Within ML-r2SCAN, Li2PtCuGa4 (Amm2, No. 38) is found to have an Im ε_inter at ħω = 0.75 eV of 43.5. La2MgPd3Ge4 (P-4m2, No. 115) was studied in ML-r2SCAN, where its Im ε_inter at ħω = 0.75 eV equals 35.0. Within ML-r2SCAN, BaLa3Pd (Amm2, No. 38) is found to have an Im ε_inter at ħω = 0.75 eV of 52. Within ML-r2SCAN, NbHfP2 (P63/mmc) is found to have an Im ε_inter at ħω = 0.75 eV of 27.1. Within ML-r2SCAN, Er3NiAl (Pnma, No. 62) is found to have an Im ε_inter at ħω = 0.75 eV of 46.9. Within ML-r2SCAN, Mg2Rh5Mo2Sb (P4/mbm) is found to have an Im ε_inter at ħω = 0.75 eV of 46.0. Within ML-r2SCAN, Ca4PdPt (P4/mmm, No. 123) is found to have an Im ε_inter at ħω = 0.75 eV of 25.2. Within ML-r2SCAN, Sr2Mg3Sc (R-3m, No. 166) is found to have an Im ε_inter at ħω = 0.75 eV of 49.5. Within ML-r2SCAN+rVV10, SrAg4Ga2 (I4/mmm, No. 139) is found to have an Im ε_inter at ħω = 0.75 eV of 42.9. Ac4Pm4Te4P3Se (Pbam, No. 55) was studied in ML-r2SCAN, where its Im ε_inter at ħω = 0.75 eV equals 14.7. Within ML-r2SCAN, Ta5VCo4 (P4/mmm) is found to have an Im ε_inter at ħω = 0.75 eV of 41.5. MgPd8Sn2 (Immm) was studied in ML-r2SCAN, where its Im ε_inter at ħω = 0.75 eV equals 45.2.